Machine-learning estimates, not calculations

Calculations on hafnium replacing gallium next to boron replacing gallium in wurtzite GaN with ML-hybrid DFT (HSE06) yield a binding energy for B_{Ga}⁰ + Hf_{Ga}⁺ → (B_{Ga}–Hf_{Ga})⁺ (positive if bound) of 0.16 eV.
Calculations on gallium replacing sulfur next to carbon replacing sulfur in tungstenite (WS₂) (space group P6₃/mmc) with estimated hybrid DFT (HSE06) yield a binding energy for C_{S}⁰ + Ga_{S}⁺ → (C_{S}–Ga_{S})⁺ (positive if bound) of 1.26 eV.
Calculations on a vacancy on the tungsten sublattice next to carbon replacing tungsten in 2H-WSe₂ with ML-predicted hybrid DFT (HSE06) yield a binding energy for neutral defects (positive if bound) of 0.99 eV.
With ML-estimated hybrid DFT (HSE06), we obtain for phosphorus replacing zinc next to indium replacing zinc in zincblende ZnSe a binding energy for Fermi energy at mid-gap (positive if bound) of -0.16 eV.